Estimates from a network trained on simulations for real and hypothetical materials (not simulated directly):

ML-HSE06 run on ZnAlSbTe (R3m), (11-26) surface, from the bulk band edges finished: ionization potential (IP) = 5.4 eV
ML-r2SCAN+rVV10 with HSE06 band edges run on antifluorite-type Li2O (111) covered by Ir (001) finished: n-type barrier height = 4.4 eV
ML-r2SCAN run on La3SbSe3 (R3c) finished: total (electronic + ionic) dielectric constant = 26
ML-HSE06 run on Zr8O15H2 (P-1) finished: predicted energy band gap = 4.0 eV
ML-r2SCAN+rVV10 run on ZrSiTe–monolayer ZrS3 interface finished: unrelaxed W_sep = 0.3 J m-2
ML-r2SCAN+rVV10 run on BaSrSbP (F-43m) finished: shear modulus = 19 GPa
ML-r2SCAN run on yttrium niobate (Cmc21, No. 36) finished: ion-clamped dielectric constant = 4.8
ML-r2SCAN run on Ni2VSn (I4/mmm, No. 139), (111) surface finished: surface energy σ = 1.7 J m-2